Values estimated by a neural network (not simulated directly)

Compound, Symmetry, Method, High-frequency relative permittivity
La3TbO6, Cmc21, ML-DFT-r2SCAN, 4.07
Cs3ErI6, C2, ML-DFT-r2SCAN, 3.05
Li2ZnTaO2S2, Cmm2, ML-DFT-HSE06, 4.73
BaAg2CaSeS3, P1, ML-DFT-HSE06, 7.04